Estimates, from a fitted model

Columns: ML-estimated shear modulus G [GPa]; ML-estimated T_m [K]; ML-estimated formation enthalpy [eV/atom]; ML-estimated bulk modulus B [GPa]; ML-estimated highest Γ-point phonon frequency [cm⁻¹]
Cr3HBrCl9 | 11, 630, -1.26, 16, 936
TmTa$_{3}$O$_{9}$ | 90, 2200, -3.30, 170, 933
GaMg$_{3}$Ru$_{2}$ | 49, 1200, -0.24, 100, 359
NbTi$_{0.75}$Zr$_{0.25}$V | 35, 1700, -0.05, 130, 294
TiVGa | 68, 1700, -0.37, 130, 311
ZrPb$_{2}$S$_{4}$ | 21, 1300, -1.05, 40, 345
VMoPd | 78, 1800, -0.13, 220, 282
HfB0.6769C0.2901 | 150, 3000, -0.89, 200, 728